C on N's site in SrGe6N8 (Imm2) was studied in ML-r2SCAN with HSE06 band edges (remark: further charges may be stable), where its trap level E$_{t}$ − E$_{v}$ (1-/0) equals 1.5 eV.
An interstitial hydrogen atom in strontium tungsten oxide (SrWO$_{4}$) (I4$_{1}$/a) was studied in ML-HSE06 (remark: further charges may be stable), where its trap level E$_{t}$ − E$_{v}$ (1-/0) equals 4.7 eV.
A niobium-on-silicon substitution in K$_{6}$Si$_{2}$O$_{7}$ (P2$_{1}$/c) was studied in ML-r2SCAN with HSE06 band edges (remark: further charges may be stable), where its trap level E$_{t}$ − E$_{v}$ (1-/0) equals 5.1 eV.
A nitrogen-on-oxygen substitution in calcium indium oxide (CaIn$_{2}$O$_{4}$) (R$\bar{3}$) was studied in ML-HSE06 (remark: further charges may be stable), where its trap level E$_{t}$ − E$_{v}$ (1-/0) equals 2.3 eV.
Within ML-r2SCAN with HSE06 band edges, a sulfur interstitial in AgSCN (P6$_{3}$mc) (remark: further charges may be stable) is found to have a trap level E$_{t}$ − E$_{v}$ (1-/0) of 2.1 eV.
Within ML-r2SCAN+rVV10 with HSE06 band edges, Tb on Sr's site in SrTe (Fm-3m) (remark: further charges may be stable; 4f levels left out) is found to have a trap level E$_{t}$ − E$_{v}$ (1-/0) of 2.7 eV.
A carbon-on-antimony substitution in half-Heusler DyPtSb was studied in ML-r2SCAN with HSE06 band edges (remark: further charges may be stable; 4f levels left out), where its trap level E$_{t}$ − E$_{v}$ (1-/0) equals 0.0 eV.
Within ML-HSE06, a germanium monovacancy in ordered GeSe$_{0.25}$S$_{0.75}$ (R3m) (remark: further charges may be stable) is found to have a trap level E$_{t}$ − E$_{v}$ (1-/0) of 0.0 eV.
Within ML-r2SCAN with HSE06 band edges, a polonium antisite on the yttrium site in Y$_{2}$Po$_{3}$ (Cc) (remark: further charges may be stable) is found to have a trap level E$_{t}$ − E$_{v}$ (1-/0) of 0.4 eV.
A beryllium-on-boron substitution in KNa$_{2}$BO$_{3}$ (Pmmn) was studied in ML-HSE06 (remark: further charges may be stable), where its trap level E$_{t}$ − E$_{v}$ (1-/0) equals 1.5 eV.
Within ML-PBE0, a nitrogen-on-oxygen substitution in magnesium oxide (MgO) (Fm$\bar{3}$m) (remark: further charges may be stable) is found to have a trap level E$_{t}$ − E$_{v}$ (1-/0) of 2.9 eV.
Within ML-r2SCAN with HSE06 band edges, Be on Cr's site in SrLaCrRuO6 (P2/c) (remark: further charges may be stable) is found to have a trap level E$_{t}$ − E$_{v}$ (1-/0) of 0.5 eV.
Within ML-HSE06, an interstitial hydrogen atom in gallium titanium oxide (Ga$_{2}$TiO$_{5}$) (Cmcm) (remark: further charges may be stable) is found to have a trap level E$_{t}$ − E$_{v}$ (1-/0) of 4.5 eV.
Within ML-r2SCAN with HSE06 band edges, a nitrogen-on-oxygen substitution in RbZn$_{2}$(HPO$_{4}$)(PO$_{4}$) (P$\bar{1}$) (remark: further charges may be stable) is found to have a trap level E$_{t}$ − E$_{v}$ (1-/0) of 3.1 eV.
Si on B's site in Li3BS3 (Pnma) was studied in ML-HSE06 (remark: further charges may be stable), where its trap level E$_{t}$ − E$_{v}$ (1-/0) equals 2.8 eV.
Within ML-r2SCAN with HSE06 band edges, a lithium antisite on the tantalum site in lithium tantalum oxide (Li$_{3}$TaO$_{4}$) (Pmn2$_{1}$) (remark: further charges may be stable) is found to have a trap level E$_{t}$ − E$_{v}$ (1-/0) of 2.9 eV.
A sulfur monovacancy in SiTeS (P2$_{1}$/c) was studied in ML-r2SCAN+rVV10 with HSE06 band edges (remark: further charges may be stable), where its trap level E$_{t}$ − E$_{v}$ (1-/0) equals 2.3 eV.
Within ML-r2SCAN+rVV10 with HSE06 band edges, a tellurium monovacancy in francium gallium telluride (FrGa$_{2}$Te$_{3}$) (C2/m) (remark: further charges may be stable) is found to have a trap level E$_{t}$ − E$_{v}$ (1-/0) of 1.5 eV.
Within ML-DD-RSH-CAM, a palladium antisite on the rubidium site in rubidium palladium sulfide (Rb$_{2}$Pd$_{3}$S$_{4}$) (Fddd) (remark: further charges may be stable) is found to have a trap level E$_{t}$ − E$_{v}$ (1-/0) of 1.4 eV.
An aluminum-on-tin substitution in stannite Cu$_{2}$HgSnS$_{4}$ was studied in ML-r2SCAN with HSE06 band edges (remark: further charges may be stable), where its trap level E$_{t}$ − E$_{v}$ (1-/0) equals 0.0 eV.
A nitrogen-on-oxygen substitution in copper scandium oxide (CuScO$_{2}$) (R$\bar{3}$m) was studied in ML-HSE06 (remark: further charges may be stable), where its trap level E$_{t}$ − E$_{v}$ (1-/0) equals 0.6 eV.
Within ML-DD-RSH-CAM, an oxygen monovacancy in lanthanum tin oxide (La$_{2}$Sn$_{2}$O$_{7}$) (P$\bar{1}$) (remark: further charges may be stable) is found to have a trap level E$_{t}$ − E$_{v}$ (1-/0) of 5.1 eV.
A potassium-on-barium substitution in orthorhombic BaGeO$_{3}$ was studied in ML-DD-RSH-CAM (remark: further charges may be stable), where its trap level E$_{t}$ − E$_{v}$ (1-/0) equals 2.5 eV.
Within ML-r2SCAN with HSE06 band edges, a silicon-on-vanadium substitution in lutetium vanadium oxide (LuVO$_{4}$) (I4$_{1}$/a) (remark: further charges may be stable) is found to have a trap level E$_{t}$ − E$_{v}$ (1-/0) of 1.1 eV.